# ML estimates for materials that may not exist

- tin tungsten gallium oxide glass (W/(Sn+W+Ga) = 0.19, Ga/(Sn+W+Ga) = 0.11): ML-r²SCAN with HSE06's shift (remark: a learned potential made the glass; this method failed a lab check) predicted Tauc gap 3.3 eV
- Se-Al-As-Ge glass (28 at.% Al, 19 at.% As and 9 at.% Ge, balance Se): ML-r²SCAN with HSE06's shift (remark: a learned potential made the glass; this method failed a lab check) predicted Tauc gap 1.9 eV
- titanium phosphorus bismuth oxide glass (P/(Ti+P+Bi) = 0.34, Bi/(Ti+P+Bi) = 0.3): ML-r²SCAN with HSE06's shift (remark: a learned potential made the glass; this method failed a lab check) predicted Tauc gap 4.0 eV
- Te-Ge-Si glass (23 at.% Ge and 20 at.% Si, balance Te): ML-r²SCAN with HSE06's shift (remark: a learned potential made the glass; this method failed a lab check) predicted Tauc gap 0.8 eV